Compound; Space group; System; Theory; Remark; Result
GdWN3; Pna21; N and W on each other's sites, charge: 0; ML-DFT (r2SCAN); -; ΔE for site exchange of a nearby atom pair 8.95 eV
PdTh2S6; P-6m2; -; ML-r²SCAN+rVV10; -; me* 0.95 m_e
ZrB₂/InAlAs₂(001) stack; -; -; ML-DFT (r2SCAN); -; interfacial energy per unit area (γ_int) 1.62 J m-2
YPdIn₅; P4/mmm, #123; -; ML-DFT (r2SCAN); -; incompressibility 70 GPa
YCo5 on InAlP2(001); -; -; ML-r²SCAN with HSE06 band edges; this method failed a lab check; Schottky barrier to the conduction band 0.87 eV
Zr3AlGa5Pd6Rh3; P4/m; (100) surface; an ML model of the study of adsorption in HSE06 (starting from r²SCAN's structures); -; HSE06 adsorption energy of O -1.50 eV
CsScAlSe₃S; Pmc2₁, #26; -; ML-HSEsol; -; electronic dielectric constant 4.90
CrS₅; Cmcm, #63; -; ML-r²SCAN+D4; -; formation energy from the elements -0.29 eV/atom